C$_{26}$H$_{31}$N$_{3}$O$_{6}$ in #1 by ML-r2SCAN+rVV10 -> electron effective mass m* 10.7 m0
Al$_{2}$BiMo$_{2}$O$_{12}$Sm in #147, neutral O vacancy, O-rich chemical potentials by ML-DFT-r2SCAN -> defect formation energy 4.00 eV